Neural-network predictions for materials that may not exist (not first-principles results):

(001)-oriented Cs2 Np2 Pb1 Se6 surface (C2/m, monoclinic)
functional: ML-r²SCAN+rVV10
surface energy σ: 0.30 J m⁻²

Pm-3m HoTl(100) on P-3m1 BaMg2Sb2(0001)
functional: ML-r²SCAN+rVV10 with HSE06 band edges
remark: this method failed a lab check; 4f levels left out
n-type SBH: 0.11 eV

amorphous B<sub>0.94</sub>Ti<sub>0.06</sub>O<sub>x</sub>
functional: ML-r²SCAN+rVV10
remark: a learned potential made the glass
mass density (ρ): 2.05 g/cc

orthorhombic Nb<sub>3</sub>B<sub>4</sub>(101)/tetragonal HgCdTe<sub>2</sub>(100) [zincblende (110)]
functional: ML-r²SCAN+rVV10 with HSE06 band edges
remark: this method failed a lab check
n-type SBH: -0.36 eV